Values estimated by a neural network for real and hypothetical materials:

ML-r2SCAN+U predicts that WBi2MnO6 (No. 146) has a transverse contraction ratio of 0.34.

ML-r2SCAN gives Ca3Ag4Sn4 (No. 71) a transverse contraction ratio of 0.30.

ML-r2SCAN gives La2IrNbC (No. 123) a transverse contraction ratio of 0.33.

ML-r2SCAN predicts that LaCrGa5 (No. 7) has a transverse contraction ratio of 0.24.

ML-r2SCAN+U gives Na2CrGe4RhO12 (No. 2) a transverse contraction ratio of 0.27.

ML-r2SCAN gives Li2Y5In9 (No. 129) a transverse contraction ratio of 0.25.

ML-r2SCAN predicts that Fe2BiSe (No. 187) has a transverse contraction ratio of 0.32.

ML-r2SCAN predicts that Nb2VMo2 (No. 166) has a transverse contraction ratio of 0.36.

ML-r2SCAN gives Ba4Mg3Zn4AgRh4 (No. 13) a transverse contraction ratio of 0.32.

ML-r2SCAN+rVV10 predicts that K8Te5O15 (No. 63) has a transverse contraction ratio of 0.27.

ML-r2SCAN predicts that Sr3Tl3Zn6Pd28 (No. 38) has a transverse contraction ratio of 0.36.

ML-r2SCAN predicts that Ta2Co3Ni2 (No. 12) has a transverse contraction ratio of 0.31.

ML-r2SCAN gives Cr3MnIr12 (No. 123) a transverse contraction ratio of 0.23.

ML-r2SCAN gives Ca2ScZn3 (No. 65) a transverse contraction ratio of 0.24.

ML-r2SCAN+U predicts that Ra2Ni(OH)6 (C2221) has a transverse contraction ratio of 0.31.

ML-r2SCAN predicts that Ba2SrPt2In3 (No. 8) has a transverse contraction ratio of 0.29.

ML-r2SCAN predicts that SmTaON2 (P212121) has a transverse contraction ratio of 0.27.

ML-r2SCAN+rVV10 gives La8Ga4Ir3Pt (No. 160) a transverse contraction ratio of 0.35.

ML-r2SCAN gives Nd4Cu3O4Se4 (I-42m) a transverse contraction ratio of 0.30.

ML-r2SCAN predicts that Au2PdRhLa2 (No. 187) has a transverse contraction ratio of 0.41.

ML-r2SCAN predicts that La5AlSn3 (No. 123) has a transverse contraction ratio of 0.28.

ML-r2SCAN gives LiCaB5O9 (P21/c) a transverse contraction ratio of 0.27.

ML-r2SCAN gives NbV4Pt5 (No. 123) a transverse contraction ratio of 0.25.

ML-r2SCAN predicts that Rh5ZrSi (C2/m) has a transverse contraction ratio of 0.32.